Read every value below as a machine-learned estimate of what the stated method would give, not as a calculation or measurement. Some random noise has been added.

Modelling one Cr atom in an interstitial position trapped by a vacancy whose nearest neighbours include four Zn in α-Ge (remark: all defects neutral) with estimated HSE, one finds that the incremental interstitial binding energy is about 1.9 eV.
Within the estimated HSE approximation, the interstitial-to-cluster binding energy for an interstitial N atom added to a vacancy whose nearest neighbours include one Sn in diamond-cubic Ge (No. 227) (remark: all defects neutral) takes the value about 3.0 eV.
Using estimated HSE, we find that the binding energy of the complex (positive = bound) for neutral defects for interstitial Sc next to interstitial W in ceria (CeO2) (Fm-3m) is 0.61 eV.
For the total cluster binding energy for a dopant-vacancy complex of composition STeV in diamond-cubic Ge (Fd-3m) (remark: all defects neutral), the estimated HSE value is 4.9 eV.
Estimated interstitial-to-cluster binding energy for Co at an interstitial site attached to a single B2V defect in diamond-cubic Ge (Fd-3m) (remark: all defects neutral) (estimated HSE): about 3.6 eV.
Estimated HSE | Mn_i–Au_i in zinc-blende SiGe (ordered arrangement of the alloy atoms) | binding energy (positive if they attract) (between neutral defects) | 1.46 eV
Using estimated r²SCAN, we find that the relaxed work of separation for Al(111) on C40-type TaSi₂(11-21) with 5.2 N atoms per square nanometre between them (remark: not checked against measurements) is about 1.7 J/m2.
For the Eu/Si(001) interface with one Mo atom in an interstitial position (remark: an idealized interface), we find the estimated r²SCAN segregation energy per dopant atom to be -5.4 eV.
As for the a-Nb₂O₅/Si(001) interface with the Ga-on-Si substitution (remark: an idealized interface; a learned potential made the glass), the energy of segregation (dopant at the optimal interface site minus dopant in the semiconductor) with estimated r²SCAN comes out at -0.4 eV.
According to estimated r²SCAN, the energy of segregation (dopant at the optimal interface site minus dopant in the semiconductor) for Bi at a site normally held by Ge at the interface that Ge(111) forms with Pd₂Ge (Fe2P type) (remark: an idealized interface) equals -1.1 eV.
The value we adopt for the estimated r2SCAN+rVV10 work of adhesion (energy per area to part the interface into relaxed surfaces, leaving the impurity where the energy is lower) of Al(001) on Mg-terminated cubic perovskite-type KMgF₃(001) with 6.4 atoms of Mn per square nanometre between them (remark: this method failed a lab check: a work of adhesion's change between two substrates) is 0.8 J/m2.
